Learned estimates of DFT results for real and hypothetical materials (not first-principles results)

ML-HSE06 + SOC predicts that a GaAs<sub>0.0625</sub>Sb<sub>0.9375</sub>/In<sub>0.5</sub>Ga<sub>0.5</sub>As<sub>0.3125</sub>P<sub>0.6875</sub> heterostructure on In<sub>0.75</sub>Al<sub>0.25</sub>As(001) (remark: this method failed a lab check) has a valence band discontinuity ΔE<sub>v</sub> (positive if higher in the first layer) of 0.73 eV.
ML-HSE06 + SOC gives In0.25Al0.75N/In0.1875Al0.8125N on Al0.1875Ga0.8125N(0001) (remark: this method failed a lab check) a valence band discontinuity ΔE<sub>v</sub> (positive if higher in the first layer) of 0.12 eV.